# Surrogate-model predictions for known or invented materials

amorphous Si84Al16 oxide by ML-DFT (r2SCAN) (remark: a learned potential made the glass) => formation energy per atom -2.93 eV/atom
melt-quenched amorphous Ge37S30Te33 by ML-r2SCAN+D3 (remark: a learned potential made the glass) => formation energy per atom -0.09 eV/atom
melt-quenched amorphous Si0.43Ti0.22Ta0.2La0.15O2.025 by ML-DFT (r2SCAN) (remark: a learned potential made the glass) => formation energy per atom -3.07 eV/atom
melt-quenched amorphous As3Ga8S9Te80 by ML-r2SCAN+D3 (remark: a learned potential made the glass) => formation energy per atom 0.01 eV/atom
amorphous Ta47Al33Si20 oxide by ML-DFT (r2SCAN) (remark: a learned potential made the glass) => formation energy per atom -2.99 eV/atom
melt-quenched amorphous As28S64Se8 by ML-r2SCAN+D3 (remark: a learned potential made the glass) => formation energy per atom 0.00 eV/atom
melt-quenched amorphous Si0.65Sr0.21Mg0.14OxNy (N/(N+O) = 0.14) by ML-DFT (r2SCAN) (remark: a learned potential made the glass) => formation energy per atom -2.74 eV/atom
melt-quenched amorphous Si0.64Ta0.36O2.18 by ML-DFT (r2SCAN) (remark: a learned potential made the glass) => formation energy per atom -2.93 eV/atom
melt-quenched amorphous Al0.67Si0.29Y0.04O1.645 by ML-DFT (r2SCAN) (remark: a learned potential made the glass) => formation energy per atom -3.08 eV/atom
melt-quenched amorphous Sb32Se58Si5Te5 by ML-r2SCAN+D3 (remark: a learned potential made the glass) => formation energy per atom -0.21 eV/atom
non-crystalline Si0.79La0.21O1.9 by ML-DFT (r2SCAN) (remark: a learned potential made the glass) => formation energy per atom -3.09 eV/atom
melt-quenched amorphous Si0.8Ti0.11Sr0.09OxNy (N/(N+O) = 0.14) by ML-DFT (r2SCAN) (remark: a learned potential made the glass) => formation energy per atom -2.67 eV/atom